# Neural-network predictions for known or invented materials (not calculations)

* trigonal SrMg2As2 (space group P-3m1), aluminum substitutional on magnesium (AlMg), in the growth that favours it most: ML-r²SCAN+rVV10 with HSE06 band edges (remark: further charges may be stable) formation energy in the +1 charge state with the Fermi level at the valence band maximum -1.04 eV
* orthorhombic LiHo2HO3(013) (space group Immm), from the bulk band edges: ML-HSE06 (remark: 4f levels left out) conduction band minimum below the vacuum level 1.78 eV
* ZrMoZn4 (space group F-43m): ML-r²SCAN reflectivity at 550 nm 52.2 %
* tetragonal AgGe2Si9 (space group P4/mmm): ML-r²SCAN bare Drude plasma energy 2.97 eV
* Zn2InAsP4 (space group I-42m): ML-HSE06 estimated direct gap E_g^dir 1.89 eV
* monoclinic Na2Ni5Si4O14 (space group C2/c): ML-r²SCAN minimal lattice thermal conductivity (k_min) 1.80 W/mK
* La3Pt2Au4 (space group C2/m): ML-r²SCAN ρλ 18.0 ×10⁻¹⁶ Ω m²
* triclinic AlAsSeS3 (space group P1), at 300 K: ML-r²SCAN+rVV10 phonon frequency at which cumulative κ_lat reaches 50% of the total 45.2 cm^-1